ML estimates for real and hypothetical materials.

We ran ML-r2SCAN meta-GGA on Ba3Al2Ge4O14 (P321) and found that its Debye characteristic temperature from the first moment of the phonon spectrum is 739 K.
We ran ML-r2SCAN meta-GGA on CaH2SO2F4 (Pmn21) and found that its Debye characteristic temperature from the first moment of the phonon spectrum is 1157 K.
We ran ML-r2SCAN meta-GGA on defect chalcopyrite zinc aluminum telluride and found that its Debye characteristic temperature from the first moment of the phonon spectrum is 302 K.
When BiSb7Se12 (C2/m) is calculated with ML-r2SCAN+rVV10, the Debye characteristic temperature from the first moment of the phonon spectrum is 206 K.
We ran ML-r2SCAN+U on CaMn4O10 (Pmm2) and found that its Debye characteristic temperature from the first moment of the phonon spectrum is 783 K.
When KYFe(CN)6 (Cc) is calculated with ML-r2SCAN meta-GGA, the Debye characteristic temperature from the first moment of the phonon spectrum is 1062 K.
When NaLa(CO3)2 (Pmc21) is calculated with ML-r2SCAN meta-GGA, the Debye characteristic temperature from the first moment of the phonon spectrum is 1020 K.
When YbP5O14 (C2/c) is calculated with ML-r2SCAN+U, the Debye characteristic temperature from the first moment of the phonon spectrum is 1043 K.
When Ra3CoNb2O9 (P-3m1) is calculated with ML-r2SCAN+U, the Debye characteristic temperature from the first moment of the phonon spectrum is 560 K.
We ran ML-r2SCAN+U on MnAs2O6 (P-31m) and found that its Debye characteristic temperature from the first moment of the phonon spectrum is 830 K.
When Li2AlV3S8 (C2/m) is calculated with ML-r2SCAN meta-GGA, the Debye characteristic temperature from the first moment of the phonon spectrum is 478 K.
When SmAsO4 (I41/amd) is calculated with ML-r2SCAN meta-GGA, the Debye characteristic temperature from the first moment of the phonon spectrum is 742 K.
We ran ML-r2SCAN+rVV10 on ScSiS3 (P-31m) and found that its Debye characteristic temperature from the first moment of the phonon spectrum is 519 K.
We ran ML-r2SCAN+rVV10 on Sr2CaSe3 (P-3m1) and found that its Debye characteristic temperature from the first moment of the phonon spectrum is 252 K.
When InGa4As5 (P21) is calculated with ML-r2SCAN meta-GGA, the Debye characteristic temperature from the first moment of the phonon spectrum is 332 K.
We ran ML-r2SCAN+rVV10 on SrAg2ZrS4 (I222) and found that its Debye characteristic temperature from the first moment of the phonon spectrum is 310 K.